Learned estimates of DFT results for real and hypothetical materials (not first-principles results):

| Crystal | Symmetry | Method | Drude plasma energy ħΩ_p [eV] |
|---|---|---|---|
| La₂YIr₉ | R3̄m, rhombohedral | ML-r2SCAN | 2.9 |
| Sr₄Lu₂Sc₃Ir₂O₁₆ | R3̄m, rhombohedral | ML-r2SCAN | 0.8 |
| Cs₂InV₃F₁₂ | R3̄m, rhombohedral | ML-r2SCAN+U | 0.4 |
| Sr₃Al₁₀Ga₃Rh₃ | P4/nmm, tetragonal | ML-r2SCAN | 3.5 |
| Ca₆Ti₈Bi₂O₁₃ | P4/mbm, tetragonal | ML-r2SCAN | 1.9 |
| MoGa2 | P2/c | ML-r2SCAN | 2.1 |
| SrAu₂ | P6/mmm, hexagonal | ML-r2SCAN | 5.3 |
| Zr2FeIr | Fm-3m | ML-r2SCAN | 4.3 |
| LaRhPtSb₂ | P4̄m2, tetragonal | ML-r2SCAN | 4.0 |
| SrLa₂V₂In₃Ru₃ | P4/mbm, tetragonal | ML-r2SCAN | 2.3 |
| SnScCaZn | P4mm | ML-r2SCAN | 3.5 |
| Y₆Zn₄₁Ir₆Pd₈ | Cm, monoclinic | ML-r2SCAN | 3.1 |